Estimated by a model fitted to DFT

1. monoclinic HfO2, defect pair of substitutional Re on the Hf site and substitutional C on the Hf site: ML-estimated hybrid DFT (HSE06) pairing energy (isolated defects minus complex) for C_Hf²⁻ + Re_Hf²⁻ ⇌ (C_Hf-Re_Hf)⁴⁻ 0.82 eV